None of the values below was calculated or measured; each is a machine-learned estimate of what the named method would yield. Some random noise has been added.

Within ML-predicted DFT-HSE06, the binding energy of the complex (energy released on pairing) for neutral defects for Cr on Sn's site next to interstitial Sc in rutile SnO2 (P42/mnm) comes to 2.8 eV.
Within the ML-predicted DFT-HSE06 approximation, the binding energy (positive if they attract) (between neutral defects) for a pair made of a S interstitial and a Zr interstitial (S_i–Zr_i) in wurtzite AlN takes the value 4.3 eV.
Note on the In(Ga)-Co(Ga) complex in alpha-gallium(III) nitride: E_bind for neutral pair from neutral constituents (positive means attraction) with ML-predicted DFT-HSE06 is about 0.70 eV.
Q: What is the ML-predicted DFT-HSE06 binding energy (positive if they attract) (between neutral defects) for Br on C's site next to interstitial Zn in 3C-SiC (F-43m)? A: about -0.3 eV.
The ML-predicted DFT-HSE06 data give the pair binding energy for neutral defects (positive if bound) for vanadium at an interstitial site next to oxygen at an interstitial site in h-boron nitride (P63/mmc, No. 194) as about 4.6 eV.
Method: ML-predicted DFT-HSE06; property: pair binding energy (neutral defects, positive means attraction); structure: interstitial C next to interstitial Zr in α-quartz SiO2 (P3221); value: about 4.2 eV.
Using ML-predicted DFT-HSE06, we find that the binding energy (positive if they attract) (between neutral defects) for a palladium-on-cerium substitution paired with carbon in an interstitial position in ceria (CeO₂) (#225) is 3.25 eV.
Applied to a complex of chlorine incorporated on the oxygen sublattice and magnesium incorporated on the zinc sublattice in B4 zinc oxide, ML-predicted DFT-HSE06 gives the E_bind (neutral pair from neutral constituents, energy cost of separating the pair) as 0.6 eV.
For the (Sb_O–Hf_Ge) defect complex in quartz-type germanium(IV) oxide, ML-predicted DFT-HSE06 gives the association energy for neutral defects (isolated defects minus complex) as -0.3 eV.
